Learned estimates of DFT results for real and hypothetical materials.

formula  symmetry  functional  result
TlCuO  No. 139  ML-r2SCAN+U and HSE06  static εr 13.8
GdMg2Co  No. 63  ML-r2SCAN+rVV10  shear elastic modulus 26.9 GPa